- MgAl₂Se₄ (0001) on top of hexagonal BN (0001): ML-r²SCAN+rVV10 (remark: this method failed a lab check) work of interfacial separation 0.3 J m⁻²